formula & space group & case & method & result \\
\hline
(1 0 3)-oriented Ga$_2$Cu$_{23}$Si$_2$O$_{16}$ surface & No. 99 & - & ML-r2SCAN meta-GGA & adsorption energy of H by r2SCAN -0.70 eV \\
(11-22)-oriented Ta$_2$NbTe$_6$ surface & No. 162 & - & ML-r2SCAN meta-GGA & adsorption energy of CO by r2SCAN -0.88 eV \\
(1 1 0)-oriented Ni$_2$MnGe surface & No. 225 & - & ML-RPBE & adsorption energy of CH3 by RPBE 0.79 eV \\
(1 1 0)-oriented Al$_9$In$_3$Pd$_6$Rh surface & No. 229 & - & ML-RPBE & adsorption energy of O by RPBE -1.04 eV \\
Y3Si2Ga3 & Cmcm & (010) surface & an ML model of the study of adsorption in HSE06 (starting from r2SCAN+rVV10's structures) & adsorption energy of CO by HSE06 -1.07 eV \\
(20-21)-oriented V$_2$CO surface & No. 194 & - & ML-RPBE & adsorption energy of C by RPBE 2.05 eV \\
(1 0 0)-oriented BaNbO$_2$N surface & No. 26 & - & an ML model of the study of adsorption in HSE06+D4 (starting from r2SCAN's structures) & adsorption energy of H by HSE06+D4 -0.26 eV \\
(0 0 1)-oriented CdFe$_2$(TeO$_4$)$_4$ surface & No. 2 & - & ML-r2SCAN meta-GGA & adsorption energy of NH3 by r2SCAN -1.55 eV \\
(10-14)-oriented Ca$_2$ThN$_2$ surface & No. 166 & - & ML-RPBE & adsorption energy of O by RPBE -2.41 eV \\
(1 1 2)-oriented CaCoPt$_5$Sb surface & No. 123 & - & ML-RPBE & adsorption energy of COOH by RPBE -0.91 eV \\
(0 1 1)-oriented Bi$_2$ZnPtO$_6$ surface & No. 14 & - & ML-RPBE & adsorption energy of O by RPBE 2.56 eV \\
(1 0 1)-oriented Ti$_2$AgPd$_7$W surface & No. 5 & - & ML-r2SCAN meta-GGA & adsorption energy of OH by r2SCAN -1.55 eV \\
InGe3N2 & P63/mmc & (10-10) surface & ML-RPBE & adsorption energy of H by RPBE -0.39 eV \\
(10-10)-oriented YGe$_2$ surface & No. 180 & - & ML-r2SCAN meta-GGA & adsorption energy of OOH by r2SCAN 1.84 eV \\
(1 0 0)-oriented GeTeS surface & No. 14 & - & ML-r2SCAN meta-GGA & adsorption energy of H by r2SCAN 0.78 eV \\
(01-12)-oriented Zr$_2$Sc$_{12}$Al$_4$Fe surface & No. 143 & - & an ML model of the study of adsorption in HSE06 (starting from r2SCAN's structures) & adsorption energy of CO by HSE06 -3.53 eV \\
(1 1 0)-oriented HfMoIr$_6$ surface & No. 123 & - & ML-r2SCAN meta-GGA & adsorption energy of H by r2SCAN -0.85 eV \\
(0 1 0)-oriented Hf$_2$Ti$_6$N$_8$Te surface & No. 65 & - & ML-RPBE & adsorption energy of H by RPBE 0.01 eV \\
(2 1 0)-oriented RePd$_2$ surface & No. 62 & - & ML-RPBE & adsorption energy of N by RPBE -0.74 eV \\
(20-21)-oriented Ho$_6$Ru$_2$RhC$_6$ surface & No. 156 & - & ML-r2SCAN meta-GGA & adsorption energy of OH by r2SCAN -2.51 eV \\
(1 1 0)-oriented PdP$_4$ surface & No. 14 & - & ML-RPBE & adsorption energy of OH by RPBE -0.04 eV \\
(2 0 1)-oriented Zr$_3$MoC$_4$ surface & No. 65 & - & ML-RPBE & adsorption energy of N by RPBE -0.08 eV \\
(1 0 1)-oriented ZrOsP surface & No. 62 & - & ML-r2SCAN meta-GGA & adsorption energy of H by r2SCAN -1.12 eV \\
(1 1 1)-oriented Hf surface & No. 225 & - & ML-RPBE & adsorption energy of O by RPBE -3.11 eV \\
(0 0 1)-oriented IrPtZnAl surface & No. 99 & - & an ML model of the study of adsorption in HSE06+D4 (starting from r2SCAN's structures) & adsorption energy of H by HSE06+D4 -0.63 eV \\
(11-20)-oriented Te$_7$PPt$_2$ surface & No. 166 & - & ML-RPBE & adsorption energy of N by RPBE 1.34 eV \\
(0 1 0)-oriented SrHf$_3$N$_4$ surface & No. 7 & - & ML-r2SCAN meta-GGA & adsorption energy of C by r2SCAN 2.77 eV \\
(2 0 1)-oriented LiCoB$_4$ surface & No. 55 & - & ML-r2SCAN meta-GGA & adsorption energy of F by r2SCAN -1.67 eV \\
(0 4 1)-oriented YPtB$_4$ surface & No. 55 & - & an ML model of the study of adsorption in HSE06 (starting from r2SCAN's structures) & adsorption energy of S by HSE06 -2.08 eV \\
(1 0 1)-oriented Fe$_2$CoIr$_9$ surface & No. 123 & - & ML-BEEF-vdW, on RPBE's structures & adsorption energy of COOH by BEEF-vdW -1.10 eV \\
(11-21)-oriented GaNiP surface & No. 189 & - & an ML model of the study of adsorption in HSE06 (starting from r2SCAN's structures) & adsorption energy of S by HSE06 -0.72 eV \\
(0001)-oriented Zn$_6$Ga$_8$Al surface & No. 162 & - & ML-RPBE & adsorption energy of O by RPBE 0.11 eV \\